{"compound": "CuSe2 (010) (Pnnm)/Ag2ZnSiS4 (010) (Pc) Schottky contact", "method": "ML-r²SCAN+rVV10 with HSE06 band edges", "remark": "this method failed a lab check", "n-type barrier height [eV]": 1.93}
{"compound": "Co2Si (100) (Pnma)/BaTiF6 (11-20) (R-3m) Schottky contact", "method": "ML-r²SCAN+rVV10 with HSE06 band edges", "remark": "this method failed a lab check", "n-type barrier height [eV]": 0.51}
{"compound": "Ni3S2 (01-12) (R32)/InGaP2 (112) (P-4m2) [zincblende (110)] Schottky contact, coincidence cell 2", "method": "ML-r²SCAN+rVV10 with HSE06 band edges", "remark": "this method failed a lab check", "n-type barrier height [eV]": 0.98}
{"compound": "ScB12 (111) (Fm-3m)/KMgF3 (100) (Pm-3m) Schottky contact", "method": "ML-r²SCAN+rVV10 with HSE06 band edges", "remark": "this method failed a lab check", "n-type barrier height [eV]": 4.26}